Estimated by a model fitted to DFT

Crystal & Symmetry & System & Functional & Remark & Result \\
\hline
ZrO2 & - & interstitial I atoms [+1], monoclinic & ML-HSE06 & - & hopping barrier for long-range diffusion 1.86 eV \\
α-quartz SiO2 & - & P at a site normally held by Si in the first coordination shell of an extra Na atom between lattice sites & surrogate HSE06 & shallow levels aren't counted & thermodynamic +2/0 level above the valence band 4.39 eV \\
tetragonal SrTiO3 & - & P at a site normally held by Sr and substitutional Mg on the Ti site side by side & surrogate HSE06 & - & binding energy at E_F = the host's own trapped hole's level -0.18 eV \\
CdTe & F-43m & interstitially diffusing Zr in charge state +3, zinc-blende & estimated r2SCAN & - & migration enthalpy 1.26 eV \\
θ-Al2O3 & - & extra, interstitial F atom beside a Cu atom at an interstitial site & ML-HSE06 & shallow levels aren't counted & E(0/-2) − E_VBM 6.41 eV \\
wurtzite GaN & - & complex of Fe on the Ga site and an Y_Ga substitution & ML-estimated HSE06 & - & stabilization energy of the pair in Fe_Ga(0) + Y_Ga(0) → Fe_Ga–Y_Ga(0) 0.07 eV \\
ZrSiO4 & I41/amd & P on Zr's site next to interstitial Co & estimated HSE06 & - & charge-conserving binding energy for P_Zr(-1) + Co_i(-1) → P_Zr–Co_i(-2) 2.93 eV \\
4H-SiC & - & single Ag atom replacing C and one Ga atom in place of a host C atom side by side & ML-HSE06 & shallow levels aren't counted & -1/-2 level below the conduction band minimum 1.21 eV \\
wurtzite ZnO & P63mc & Ca_Zn-Mo_Zn complex & ML-HSE06 & - & defect-pair binding energy for Ca_Zn(0) + Mo_Zn(+3) → Ca_Zn–Mo_Zn(+3) 0.02 eV \\
rutile SnO2 & - & Be on Sn's site next to Ni on Sn's site & estimated HSE06 & shallow levels aren't counted & transition level above valence band (-1/-2) 1.64 eV \\
polar orthorhombic HfO2 & - & V_O-Cr_i complex & surrogate HSE06 & - & binding energy (attraction positive) for v_O(-1) + Cr_i(-2) → v_O–Cr_i(-3) 1.21 eV \\
cubic InP & F-43m & complex of a single Ga atom replacing P and the Fe interstitial at nearest-neighbour separation & ML-predicted HSE06 & - & energy gain upon Ga_P(+1) + Fe_i(+1) → Ga_P–Fe_i(+2) 0.57 eV \\
bixbyite In2O3 & - & nearest-neighbor pair of zinc at an indium site and lithium substituting for indium & estimated HSE06 & - & binding energy of the complex formed via Li_In(+1) + Zn_In(+1) → Li_In–Zn_In(+2) 0.83 eV \\
cuprite Cu2O & - & Ag on the Cu sublattice directly beside interstitial C & ML-HSE06 & - & energy lowering upon pairing, Ag_Cu(0) + C_i(-1) → Ag_Cu–C_i(-1) 0.42 eV \\
w-AlN & - & vacancy on the N sublattice immediately neighbouring one Nb atom in place of a host Al atom & surrogate HSE06 & - & binding energy of the +3 complex -0.79 eV \\
diamond cubic Si & - & interstitial Li and B on the Si sublattice on neighbouring sites & ML-HSE06 & - & binding energy (positive if they attract) (B_Si(-1) + Li_i(+1) → B_Si–Li_i(0)) 0.34 eV \\